Machine-learning estimates, not calculations

Within ML-predicted HSE06, Ti at a Hf site beside In replacing a Hf atom in o-HfO2 (Pca21) (remark: shallow levels aren't counted) is found to have a (0/-1) level measured from the valence band maximum of 0.73 eV.

Within estimated HSE06, interstitial Na paired with substitutional Zr on the Al site at nearest-neighbour distance in α-Al2O3 (R-3c) (remark: shallow levels aren't counted) is found to have a +2/+1 ionization level above the VBM of 5.56 eV.

W on In's site next to W on In's site in zinc-blende InP was studied in estimated HSE06 (remark: shallow levels aren't counted), where its transition level above valence band (+2/+1) equals 0.95 eV.

Within ML-HSE06, the Te_Si-H_i pair in 4H-SiC (P63mc) (remark: shallow levels aren't counted) is found to have a transition level for +1/-1 relative to the VBM of 2.82 eV.